# Machine-learning estimates for possibly hypothetical materials (not simulated directly)

ML-r²SCAN run on SrLa₃Ge₈ (Immm) finished: phonon-limited resistivity at 300 K = 70 μΩ cm